However they are worded, all statements below give machine-learned estimates of the named method's results, not calculations or measurements. Some random noise has been added.

For the dopant segregation energy (best interface site relative to the semiconductor interior, negative if the interface is preferred) for the Zr interstitial at the interface of Si(110) with an overlayer of IrGa (relaxed from COD 1523837) (remark: an idealized interface), the ML-estimated DFT-r2SCAN value is about -2.3 eV.
Estimated best-site segregation energy for a single Te atom replacing Si at the interface of Si(100) with an overlayer of AuCu (relaxed from COD 9004223) (remark: an idealized interface) (ML-estimated DFT-r2SCAN): -1.6 eV.
Checked the ML-estimated DFT-HSE06 binding energy (positive if they attract) (between neutral defects) for the (Al_Si–Cr_i) defect complex in zincblende Si0.5Ge0.5 (ordered alloy structure) and got about 1.75 eV.
The ML-estimated DFT-HSE06 result for the binding energy (positive if they attract) (between neutral defects) of a defect pair of substitutional Ga on the Sr site and Al in an interstitial position in antiferrodistortive strontium titanium trioxide is about 3.72 eV.
Within ML-estimated DFT-HSE06, the sequential binding energy (energy with which the preformed neutral cluster holds one further neutral interstitial) for the vacancy-dopant cluster Sb2V in diamond cubic Si (Fd-3m) after capturing an extra Fe atom between lattice sites comes to 3.0 eV.
In the ML-estimated DFT-HSE06 description of a F substitutional next to a Ga substitutional in Si-I, the binding energy (positive if they attract) (between neutral defects) is 1.76 eV.
The ML-estimated DFT-HSE06 value of the trapping energy (energy released when the neutral cluster binds one more neutral interstitial) for one Hf atom in an interstitial position added to a vacancy with four N on neighbouring lattice sites in diamond-cubic Ge is 3.28 eV.
The complex binding energy for neutral pair from neutral constituents (positive if bound) for the Ca–Cu complex (Ca_W–Cuᵢ) in 2H-WSe₂, according to ML-estimated DFT-HSE06, is about 1.5 eV.
When the Na_i defect trapped by a vacancy with one In on neighbouring lattice sites in Si (silicon) (remark: all defects neutral) is treated with ML-estimated DFT-HSE06, the stepwise interstitial binding energy is 1.9 eV.
With ML-estimated DFT-r2SCAN, the relaxed separation work (lower of the values for leaving the impurity on the film or on the substrate) for Pd(111) bonded to wolframite-structured ZnWO₄(010) with a sheet density of 1.4e15 F atoms per cm² in between (remark: not checked against measurements) is about 0.3 J/m².
ML-estimated r2SCAN+rVV10 | Pb-terminated tetragonal perovskite-structured PbTiO₃(100) covered first with Mn impurities at 1.3e15 cm⁻² and then with Re(0001) (remark: this method failed a lab check: a work of adhesion's change between two substrates) | work of separation (relaxed, with the impurity staying on whichever surface gives the lower energy) | 2.4 J/m²
We report the ML-estimated DFT-r2SCAN interfacial dopant segregation energy for the Lu₅Si₃/Si(100) interface with the Pd interstitial (remark: an idealized interface) as -2.1 eV.
Modelling Ag(111) in contact with α-MoB-structured MoB(112) across an interface containing 12.1 N atoms per square nanometre (remark: this method has passed no lab check, and failed one on pairs that react) with ML-estimated r2SCAN+rVV10, one finds that the relaxed adhesion energy (work per area to split the interface, minimized over which surface keeps the impurity) is about 1.20 J/m².
For Sn(100) deposited over F at a coverage of 1.25 ML on TiSi₂(010) (C49 type) (remark: not checked against measurements), ML-estimated DFT-r2SCAN gives the relaxed interfacial work of separation as 0.0 J/m².
